Rough figures, taken from calculations and perturbed at random

The Be_Si-F_i pair in 4H-SiC in P63mc was studied in approximate HSE06 (remark: Be_Si–F_i can rearrange into a lower defect), where its charge-conserving binding energy for Be_Si(-2) + F_i(+1) → Be_Si–F_i(-1) equals 2.75 eV. Within approximate HSE06, a nearest-neighbor pair of a N_i interstitial and a Sn atom occupying a Ga site in wurtzite GaN is found to have a binding energy (attraction positive) for Sn_Ga(+1) + N_i(+1) → Sn_Ga–N_i(+2) of -0.9 eV.